Estimated by a model fitted to DFT

| formula | theory | remark | work of separation per unit area [J m-2] |
|---|---|---|---|
| Fm-3m LaP (100) on a Fm-3m Rb2PtCl6 (100) substrate | surrogate r2SCAN+rVV10 | - | 0.23 |
| Pnma MoGe2 (001) on a R-3m KTbS2 (0001) substrate | surrogate r2SCAN+rVV10 | this method failed a lab check: work of separation | 0.4 |
| Pnma Ca3AsN (110) on a Cmcm BaPdS2 (010) substrate | surrogate r2SCAN+rVV10 | - | 0.91 |
| Pm-3n W (110) on a P-6m2 WC (10-10) substrate | surrogate r2SCAN+rVV10 | - | 5.56 |
| P42/n Hf3Ge (110) on a Fm-3m CeO2 (110) substrate | surrogate r2SCAN+rVV10 | this method failed a lab check: work of separation | 3.46 |
| Fm-3m Au (111) on a Fm-3m K2S (110) substrate | surrogate r2SCAN+rVV10 | this method failed a lab check: work of separation | 0.78 |
| Fm-3m Co2MnSi (111) on a P-3m1 MgBr2 (0001) substrate | surrogate r2SCAN+rVV10 | this method failed a lab check: work of separation | 0.46 |
| Fm-3m CeO2(111) on Fddd BaAu2P4(001) | surrogate r2SCAN+rVV10 | - | 0.97 |